lithium scandium oxide(001) surface [I41/amd, #141] | ML-DFT-r2SCAN | γ_surf 1.0 J/m2
Nb2Si3Rh8S23 [P21, #4] | ML-r2SCAN+rVV10 | estimated band gap E_g 0.6 eV